crystal & symmetry & case & method & remark & result \\
\hline
Zn$_3$Sr$_2$O$_5$ & Cmmm & Sr vacancy (V$_{\mathrm{Sr}}$) diffusion, ion charge: 2, path: the easiest & ML-HSE06 on a learned potential's paths & - & barrier height for migration 1.85 eV \\
SnTiO & P$\bar{1}$ & - & ML-r2SCAN+rVV10 & - & modulus of rigidity 37.5 GPa \\
B$_2$P$_2$O$_7$F$_2$ & P1 & - & ML-r2SCAN & without LO-TO splitting & top zone-centre optical mode 1272 cm⁻¹ \\
amorphous Sb18In7Se75 & - & - & ML-r2SCAN+rVV10 & a learned potential made the glass & mass density ρ$_m$ 4.95 g cm⁻³ \\
lithium magnesium orthosilicate (Li$_2$MgSiO$_4$) & P2$_1$/c & - & ML-r2SCAN & without LO-TO splitting & top zone-centre optical mode 987 cm⁻¹ \\
Cu$_2$YGe$_2$ & I4/mmm & - & ML-r2SCAN & - & electron-phonon resistivity at 300 K 12.8 uOhm cm \\
silver triflate (AgCSO$_3$F$_3$) & R$\bar{3}$ & - & ML-r2SCAN & - & ion-clamped dielectric constant 2.40 \\
Au(001) on SrMoO4(112) (scheelite structure) & - & - & ML-r2SCAN+rVV10 with HSE06 band edges & - & n-type Schottky barrier height 1.73 eV \\
a-Ga$_{30}$Ge$_{10}$Te$_{60}$ (at.%) & - & - & ML-r2SCAN+rVV10 & a learned potential made the glass & E 27.9 GPa \\
FeSbS$_3$ & Cmc2$_1$ & - & ML-r2SCAN+rVV10 & without LO-TO splitting & top zone-centre optical mode 364 cm⁻¹ \\
Mg2ScCr3Se8 & I4/m & - & ML-r2SCAN & - & modulus of rigidity 24.9 GPa \\
TiNb4Mo3 & Pmmm & (111) surface & ML-r2SCAN & - & workfunction 3.98 eV \\
BeCo on AlN(000-1) & - & - & ML-r2SCAN with HSE06 band edges & this method failed a lab check & n-type Schottky barrier height 2.41 eV \\
In$_2$Pr$_3$Na$_6$P$_{19}$ & C2/m & - & ML-r2SCAN & - & static dielectric constant 15.1 \\
RhPd2In5 & I4/mmm & - & ML-r2SCAN & - & modulus of rigidity 33.8 GPa \\
Hf$_3$InN$_5$ & Pnma & - & ML-r2SCAN & - & predicted bandgap energy 1.34 eV \\
a-(La$_2$O$_3$)$_{0.778}$(HfO$_2$)$_{0.148}$(P$_2$O$_5$)$_{0.074}$ & - & - & ML-r2SCAN+rVV10 & a learned potential made the glass & formation energy -3.65 eV atom⁻¹ \\
Sr2Sc9In6Cu3Pd3 & R3m & - & ML-PBEsol & - & heat of formation -0.52 eV atom⁻¹ \\
Ir$_3$Li$_2$KS$_6$O$_{24}$ & I4/mmm & - & ML-HSE06 & - & predicted bandgap energy 3.43 eV \\
In2TeS2 & Cc & - & ML-r2SCAN+rVV10 & - & κ$_L$ (avg., isotopically pure, 300 K, r2SCAN-BTE) 2.01 W/(m K) \\
WS$_2$ monolayer supported on Ru(0001) & - & - & ML-r2SCAN+rVV10 with HSE06 band edges & this method failed a lab check & n-type Schottky barrier height 0.78 eV \\
Hf$_2$I$_5$F & Pmmn & - & ML-r2SCAN+rVV10 & - & modulus of rigidity 11.2 GPa \\
Sr$_{56}$Mo$_{44}$ metallic glass (2.334 g/cc) & - & - & ML-r2SCAN+rVV10 & a learned potential made the glass & E 32.6 GPa \\
InSb2P3S12 & I-4 & Zn on In's site & ML-HSE06 & further charges may be stable & charge-state transition level (0/−) referenced to the VBM 0.34 eV \\